Neural-network predictions for real and hypothetical materials

## Ho3AsSeS (C2/m, #12), (20-1) surface
an ML model of the study of adsorption in HSE06+D4 (starting from r²SCAN+rVV10's structures) results
adsorption energy of CO by HSE06+D4: -0.89 eV

## Am3O3S (R-3, #148), (01-12) surface
an ML model of the study of adsorption in HSE06 (starting from r²SCAN's structures) results
adsorption energy of H by HSE06: -0.41 eV

## YAl6Co6Cu (Im-3m, #229), (100) surface
ML-RPBE results
adsorption energy of CO by RPBE: -2.03 eV

## Ga3MnO8 (P6_3mc, #186), (10-10) surface
an ML model of the study of adsorption in HSE06 (starting from r²SCAN's structures) results
adsorption energy of OH by HSE06: 1.42 eV

## CeAl2As2 (P21/c), (121) surface
ML-RPBE results
adsorption energy of CH3 by RPBE: 0.44 eV

## SrCrGe3Au5S (Cmmm, #65), (131) surface
ML-RPBE results
adsorption energy of C by RPBE: 3.57 eV

## Y3InGa2Se8 (R-3m, #166), (0001) surface
an ML model of the study of adsorption in HSE06+D4 (starting from r²SCAN's structures) results
adsorption energy of COOH by HSE06+D4: -0.16 eV

## Ta6Nb5Ni2Ir (I4mm), (112) surface
ML-DFT-r2SCAN results
adsorption energy of O by r2SCAN: -2.95 eV

## Pt4Mg3Sn (I4/mmm), (001) surface
ML-RPBE results
adsorption energy of H by RPBE: -0.26 eV

## FePt8 (I4/mmm, #139), (301) surface
an ML model of the study of adsorption in HSE06+D4 (starting from r²SCAN's structures) results
adsorption energy of H2O by HSE06+D4: -0.70 eV

## Mo2Mn3Si (P6_3/mmc, #194), (10-12) surface
an ML model of the study of adsorption in HSE06 (starting from r²SCAN's structures) results
adsorption energy of H by HSE06: -0.94 eV

## Sb3Te3H3Pt6Rh (R3m, #160), (11-20) surface
ML-RPBE results
adsorption energy of N by RPBE: 1.15 eV

## La8V3Ni13B2C10 (P-3m1, #164), (0001) surface
ML-RPBE results
adsorption energy of OH by RPBE: -1.66 eV

## Sr2Ir3N (R-3m, #166), (0001) surface
ML-RPBE results
adsorption energy of N by RPBE: -0.68 eV

## Zr13In3 (Amm2, #38), (113) surface
ML-RPBE results
adsorption energy of H by RPBE: -1.13 eV

## Hf4GeP (Pnma, #62), (114) surface
ML-DFT-r2SCAN results
adsorption energy of H by r2SCAN: -1.48 eV

## Mg2Ir5ZnB2 (P4/mbm, #127), (110) surface
ML-RPBE results
adsorption energy of O by RPBE: -0.19 eV

## Sn3In2W2 (C2/m), (001) surface
ML-DFT-r2SCAN results
adsorption energy of O by r2SCAN: 0.32 eV

## CuAu4Zn4 (I4/mmm, #139), (103) surface
ML-BEEF-vdW, on RPBE's structures results
adsorption energy of OH by BEEF-vdW: -0.24 eV

## RbIr4Ge4 (I4/m, #87), (110) surface
an ML model of the study of adsorption in HSE06+D4 (starting from r²SCAN's structures) results
adsorption energy of H by HSE06+D4: -0.54 eV

## GeSb2O4 (R-3m, #166), (0001) surface
ML-RPBE results
adsorption energy of CO by RPBE: 0.04 eV

## RhPt6In (C2/m, #12), (20-1) surface
ML-RPBE results
adsorption energy of O by RPBE: 1.24 eV

## Hf2NiSi3 (Cm), (11-2) surface
an ML model of the study of adsorption in HSE06 (starting from r²SCAN's structures) results
adsorption energy of S by HSE06: -2.23 eV

## V3ZrPbGe7 (Imm2), (001) surface
ML-BEEF-vdW, on RPBE's structures results
adsorption energy of H by BEEF-vdW: 0.07 eV

## AgZn2AlS4 (I-4, #82), (121) surface
an ML model of the study of adsorption in HSE06+D4 (starting from r²SCAN+rVV10's structures) results
adsorption energy of S by HSE06+D4: 0.25 eV

## Zn8Nb7 (P4/m, #83), (123) surface
ML-DFT-r2SCAN results
adsorption energy of H by r2SCAN: -1.12 eV

## Hf4Fe4Si7 (I4/mmm, #139), (001) surface
ML-DFT-r2SCAN results
adsorption energy of C by r2SCAN: 1.26 eV

## Th4NiN2 (Cmcm, #63), (130) surface
an ML model of the study of adsorption in HSE06 (starting from r²SCAN's structures) results
adsorption energy of H by HSE06: -1.05 eV

## Ce3Ni3Cu (Cmcm, #63), (001) surface
ML-RPBE results
adsorption energy of S by RPBE: -2.92 eV

## CaLaAgSe2S (Pnma), (201) surface
ML-RPBE results
adsorption energy of H by RPBE: 0.77 eV

## ScTi4N6 (Cmcm, #63), (190) surface
ML-RPBE results
adsorption energy of O by RPBE: -0.22 eV

## Ti2GaN MAX phase, (0001) surface
an ML model of the study of adsorption in HSE06 (starting from r²SCAN's structures) results
adsorption energy of N by HSE06: -2.96 eV